FeF$_{2}$ (101)/GeSb$_{2}$Te$_{4}$ (0001) heterojunction / ML-r2SCAN+rVV10 with HSE06 band edges / valence offset (film less substrate): -1.06 eV
Ba$_{3}$P$_{14}$ (010)/Mg$_{2}$V$_{2}$O$_{7}$ (001) heterojunction / ML-r2SCAN+rVV10 with HSE06 band edges / valence offset (film less substrate): 2.77 eV
6H SiC(0001)B on P43212 Cu2S(102) / ML-r2SCAN+rVV10 with HSE06 band edges / valence offset (film less substrate): -0.65 eV
SiO$_{2}$ (001) [I-42d]/ZrOS (100) heterojunction / ML-r2SCAN+rVV10 with HSE06 band edges / valence offset (film less substrate): -2.65 eV
AgInS$_{2}$ (110)/Li$_{2}$S (111) heterojunction / ML-r2SCAN+rVV10 with HSE06 band edges / valence offset (film less substrate): 0.73 eV
KCl (100)/InP (100) heterojunction, fit 2 / ML-r2SCAN+rVV10 with HSE06 band edges / valence offset (film less substrate): -3.26 eV
R-3m KTbS2(10-14) on Fm-3m BaO(100) / ML-r2SCAN+rVV10 with HSE06 band edges (remark: 4f levels left out) / valence offset (film less substrate): 0.84 eV
Cu$_{2}$O (110)/RbLaSe$_{2}$ (0001) heterojunction / ML-r2SCAN+rVV10 with HSE06 band edges / valence offset (film less substrate): 0.37 eV
AuI (001)/Ga$_{2}$AsP (001) [zincblende (100)] heterojunction / ML-r2SCAN+rVV10 with HSE06 band edges / valence offset (film less substrate): -0.81 eV
SrCaGe (100)/As$_{2}$S$_{3}$ (010) heterojunction / ML-r2SCAN+rVV10 with HSE06 band edges / valence offset (film less substrate): 1.51 eV
SnF$_{3}$ (100)/ZrSe$_{2}$ (0001) heterojunction / ML-r2SCAN+rVV10 with HSE06 band edges / valence offset (film less substrate): -1.94 eV
CsH (100)/ZnPdF$_{6}$ (0001) heterojunction, fit 2 / ML-r2SCAN+rVV10 with HSE06 band edges / valence offset (film less substrate): 3.23 eV
YCuS$_{2}$ (001)/AlInP$_{2}$ (112) [zincblende (110)] heterojunction / ML-r2SCAN+rVV10 with HSE06 band edges / valence offset (film less substrate): -0.56 eV
CaF$_{2}$ (110)/hexagonal MoS$_{2}$ (0001) heterojunction / ML-r2SCAN+rVV10 with HSE06 band edges / valence offset (film less substrate): -3.24 eV
KAgO (110)/ZrSiO$_{4}$ (101) heterojunction / ML-r2SCAN+rVV10 with HSE06 band edges / valence offset (film less substrate): 0.56 eV
AlP (110)/CaF$_{2}$ (111) heterojunction / ML-r2SCAN+rVV10 with HSE06 band edges / valence offset (film less substrate): 5.46 eV